Estimates, from a fitted model

For each compound: ML-estimated band gap [eV]; ML-estimated average volume per atom [Å³]; ML-estimated Debye temperature [K]
Li5.6Na2.4MnCl2O4 is 4.0 12.9 472
Be0.3Zn0.7O is 4.2 10.3 531
InKGeSe4 (I-4, tetragonal) is 2.3 30 162
La2GeS0.15Se4.85 is 1.6 26 234
Se0.67Sn0.33Te0.7Tl0.3 is 0.78 31 145
TeAsI4Cl3 is 1.8 36 117
LaS0.9Se0.1F is 2.8 19.4 344
FeWO3 is 1.1 10.9 401
Sc2HgSiO6 is 4.2 11.8 436
Yb4ZrP2S13 is 2.1 23 255
RbLaCdTe3 is 2.0 38 139
Cs2CaSnTe4 is 1.5 41 120
Cu2Si0.48Ge0.52S3 is 2.0 18.1 340
YbScO3 is 4.3 12.0 496
NaIn0.85Fe0.15O2 is 2.8 12.1 444
ReTeSe is 0.80 23 244
RbGeBiSe3 is 1.3 31 153
Bi2Te0.7Se2.3 is 0.27 30 176
AgHg0.2Cu0.8PO4 is 2.2 12.1 306
HfS1.67Te0.33 (P-3m1, trigonal) is 1.2 24 217
C4.5N4.5H9ClO3 is 4.1 9.6 323
Zn3In2Te6 is 1.6 31 188
NaLa(W2O5)2 is 1.1 12.4 376
Fe0.5Co0.5Si4P4 is 1.2 16.1 612
TaTe0.04AgSe1.96O7 is 3.5 14.1 314
ZnCd2O3 (Pmmn, orthorhombic) is 2.7 12.1 372
Ga2Se4Sr is 2.9 27 223
RbTe2O6 is 1.4 15.0 341
K3Fe3HgS7 is 1.4 25 212
Zn0.99Se0.01O is 3.2 12.1 423
Pt0.9Mn0.1O (P42/mmc, tetragonal) is 1.0 12.3 283
Se0.1Te0.9 is 0.47 33 152